Estimates for ideal, clean interfaces

1. I4/mmm HfH2(101) on R-3m KYS2(10-14): estimated r2SCAN+rVV10 (remark: this method failed a lab check: work of separation) work per unit area to separate the interface into two free surfaces 0.71 J/m²
2. SiC(110) [F-43m] grown on BaCeO3(001): estimated r2SCAN+rVV10 work per unit area to separate the interface into two free surfaces 2.26 J/m²